# ML estimates for known or invented materials (not simulated directly)

KCu₂AsS₄ (I-42m)
functional: ML-DFT-HSE06
estimated band gap: 1.78 eV

Cs₂NaGdI₆ (Fm-3m)
functional: ML-DFT-HSE06
estimated band gap: 3.99 eV

Sr₂RhTaSi₂O₁₀ (P-1)
functional: ML-DFT-HSE06
estimated band gap: 3.35 eV

Sc₂Ge₂Se₇S (Fmm2)
functional: ML-DFT-HSE06
estimated band gap: 1.57 eV